Machine-learning estimates, not calculations

formula, symmetry, case, theory, result
wurtzite GaN, -, 1NN complex of the Sr-on-Ga substitution with the N interstitial, ML-estimated HSE06, charge-neutral pair binding energy 2.15 eV
rock-salt TiC, -, Hf_C + V_C complex, ML-estimated r2SCAN, migration barrier 5.18 eV
BAs, F-43m, "interstitial manganese diffusion, zinc-blende, charge +1", estimated r2SCAN, migration barrier 1.89 eV
"In0.5Ga0.5As, with In and Ga in alternate (001) planes (the real alloy is mostly random)", -, Cd substituting for In in the first coordination shell of Mn substituting for Ga, ML-HSE06, equilibrium binding energy at the valence band's top 0.09 eV
ZrO2, P42/nmc, "Si migration by the interstitial mechanism, tetragonal, charge 0", ML-predicted r2SCAN, migration barrier 1.31 eV
Si2N2O, Cmc21, Hf on Si's site next to N on O's site, surrogate HSE06, binding energy (positive if they attract) (Hf_Si(0) + N_O(0) → Hf_Si–N_O(0)) -0.1 eV
zinc-blende CdTe, -, Br-on-Te substitution with F at an interstitial site as its nearest neighbour, ML-HSE06, binding energy evaluated at mid-gap 0.59 eV
β-Ga2O3, -, Be on Ga's site next to interstitial Cu, estimated HSE06, pair binding energy (Be_Ga(0) + Cu_i(+2) → Be_Ga–Cu_i(+2)) 1 eV